ML-r2SCAN predicts that Gd<sub>3</sub>AsO<sub>7</sub> (Cmcm, #63) (at T = 300 K) has a κ<sub>lat</sub> without phonon-isotope scattering of 2.9 W/m-K.
ML-r2SCAN gives Ba2LiScO4 (P4/mmm) (at 300 K) a κ<sub>lat</sub> without phonon-isotope scattering of 4 W/m-K.
ML-r2SCAN+rVV10 gives InPbSAt (R3m, #160) (temperature: 300) a κ<sub>L</sub> (avg., isotopically pure, 300 K, r2SCAN-BTE) of 0.7 W/m-K.
ML-r2SCAN+rVV10 gives Cs<sub>5</sub>SiAs<sub>4</sub>P<sub>3</sub> (Pnma, #62) (at T = 300 K) a κ<sub>lat</sub> without phonon-isotope scattering of 0.3 W/m-K.
ML-r2SCAN+rVV10 predicts that Cd<sub>2</sub>Zn<sub>2</sub>Ge<sub>2</sub>Te<sub>4</sub>S<sub>7</sub> (P-1, #2) has a κ<sub>L</sub> (avg., isotopically pure, 300 K, r2SCAN-BTE) of 1.3 W/m-K.
ML-r2SCAN+rVV10 gives PtLi<sub>2</sub>S<sub>3</sub> (C2/m, #12) a κ<sub>L</sub> (avg., isotopically pure, 300 K, r2SCAN-BTE) of 4 W/m-K.
ML-r2SCAN predicts that CaMgSi<sub>2</sub>As<sub>4</sub> (I-4, #82) (at T = 300 K) has a κ<sub>lat</sub> without phonon-isotope scattering of 2.1 W/m-K.
ML-r2SCAN predicts that lithium fluoride (Fm-3m, #225) (at T = 300 K) has a κ<sub>lat</sub> without phonon-isotope scattering of 15 W/m-K.
ML-r2SCAN predicts that niobium oxyphosphate (P4<sub>1</sub>2<sub>1</sub>2, #92) has a κ<sub>L</sub> (avg., isotopically pure, 300 K, r2SCAN-BTE) of 4 W/m-K.
ML-r2SCAN+U predicts that Mn<sub>4</sub>Co<sub>2</sub>Ge<sub>9</sub>Pd<sub>3</sub>O<sub>26</sub> (P4/nmm, #129) (at T = 300 K) has a κ<sub>lat</sub> without phonon-isotope scattering of 4 W/m-K.
ML-r2SCAN+U predicts that Ir<sub>2</sub>NiSn<sub>7</sub>O<sub>12</sub> (R32, #155) (at T = 300 K) has a κ<sub>lat</sub> without phonon-isotope scattering of 2.2 W/m-K.
ML-r2SCAN+rVV10 gives Pt<sub>3</sub>Rb<sub>2</sub>S<sub>4</sub> (Fmmm, #69) (at T = 300 K) a κ<sub>lat</sub> without phonon-isotope scattering of 2.6 W/m-K.
ML-r2SCAN gives ZrCa<sub>6</sub>S<sub>8</sub> (Fm-3m, #225) a κ<sub>L</sub> (avg., isotopically pure, 300 K, r2SCAN-BTE) of 6 W/m-K.
ML-r2SCAN predicts that Sr<sub>2</sub>LiIO<sub>6</sub> (C2/m, #12) (temperature: 300) has a κ<sub>L</sub> (avg., isotopically pure, 300 K, r2SCAN-BTE) of 1.5 W/m-K.
ML-r2SCAN predicts that boron trioxide (Ia-3, #206) (at T = 300 K) has a κ<sub>lat</sub> without phonon-isotope scattering of 2.6 W/m-K.
ML-r2SCAN predicts that calcium zirconate (P4/mbm, #127) (at T = 300 K) has a κ<sub>lat</sub> without phonon-isotope scattering of 4 W/m-K.